Estimates for ideal, clean interfaces

## NaInSe2 (10-14) (R-3m)/BaZrN2 (001) (P4/nmm)
ML-estimated r2SCAN+rVV10 results
interface separation energy: 0.8 J/m^2

## P4/nmm TmOI(001) on F-43m CdTe(110)
ML-estimated r2SCAN+rVV10 results
interface separation energy: 0.18 J/m^2

## Pm-3m YPd3(111) on P63/mmc Co(10-11)
ML-estimated r2SCAN+rVV10 results
interface separation energy: 3.07 J/m^2

## ZrGe2 (010) (Cmcm)/MgPd (111) (Pm-3m)
ML-estimated r2SCAN+rVV10 results
interface separation energy: 2.79 J/m^2

## LuRh2 (110) (Fd-3m)/TlSbTe2 (10-14) (R-3m)
ML-estimated r2SCAN+rVV10 results
remark: this method failed a lab check: work of separation
interface separation energy: 2.38 J/m^2

## Al (001) bonded to CoSi2 (111)
ML-estimated r2SCAN+rVV10 results
remark: this method has passed no lab check, and failed one on pairs that react
work of interfacial separation per unit area: 2.39 J/m^2

## SrMg (110) (Pm-3m)/V8N (110) (P4_2/mnm)
ML-estimated r2SCAN+rVV10 results
interface separation energy: 2.13 J/m^2

## Lu (10-11) (P6_3/mmc)/Zr5Al3C (10-11) (P6_3/mcm)
ML-estimated r2SCAN+rVV10 results
interface separation energy: 3.02 J/m^2

## Nb5N6 (0001) (P6_3/mcm)/Os (10-11) (P6_3/mmc)
ML-estimated r2SCAN+rVV10 results
interface separation energy: 3.06 J/m^2

## Pd (111) bonded to B-terminated MoB2 (0001)
ML-estimated r2SCAN+rVV10 results
remark: this method has passed no lab check, and failed one on pairs that react
work of interfacial separation per unit area: 3.94 J/m^2

## K2Pt (110) (Fm-3m)/SrO (100) (Fm-3m)
ML-estimated r2SCAN+rVV10 results
interface separation energy: 0.52 J/m^2

## Fm-3m Pt(100) on I4/m Hf5Te4(110)
ML-estimated r2SCAN+rVV10 results
interface separation energy: 3.11 J/m^2

## I4/mcm Zr2Si(001) on P6222 NbSi2(10-10)
ML-estimated r2SCAN+rVV10 results
interface separation energy: 3.91 J/m^2

## NbAs2 (001) (C2/m)/LiPd (10-10) (P-6m2)
ML-estimated r2SCAN+rVV10 results
interface separation energy: 2.82 J/m^2

## Au (001) bonded to CeO2 (110)
ML-estimated r2SCAN+rVV10 results
remark: this method failed a lab check: a work of adhesion's change between two substrates
work of interfacial separation per unit area: 0.92 J/m^2

## Al (111) (Fm-3m)/Nb3Al2C (100) (P4_132)
ML-estimated r2SCAN+rVV10 results
interface separation energy: 3.32 J/m^2

## Os (0001) bonded to ScN (001)
ML-estimated r2SCAN+rVV10 results
remark: this method failed its lab check
work of interfacial separation per unit area: 2.22 J/m^2

## Pnnm CuSe2(101) on Immm V3B4(001)
ML-estimated r2SCAN+rVV10 results
interface separation energy: 3.55 J/m^2

## ScAl3 (110) (Pm-3m)/Bi2Ru2O7 (110) (Fd-3m)
ML-estimated r2SCAN+rVV10 results
interface separation energy: 4.07 J/m^2

## P63/mmc Cr2AlC(10-10) on Fm-3m CsF(100)
ML-estimated r2SCAN+rVV10 results
remark: this method failed a lab check: work of separation
interface separation energy: 0.51 J/m^2

## Y4C5 (100) (Pbam)/SrS2 (100) (I4/mcm)
ML-estimated r2SCAN+rVV10 results
remark: this method failed a lab check: work of separation
interface separation energy: 1.91 J/m^2

## ZrN (100) (Fm-3m)/Ni3C (10-14) (R-3c)
ML-estimated r2SCAN+rVV10 results
interface separation energy: 3.39 J/m^2

## NdSe (100) (Fm-3m)/Ta2Ni (110) (I4/mcm)
ML-estimated r2SCAN+rVV10 results
interface separation energy: 2.65 J/m^2

## NbAs (001) (I4_1md)/ThP (100) (Fm-3m)
ML-estimated r2SCAN+rVV10 results
interface separation energy: 2.8 J/m^2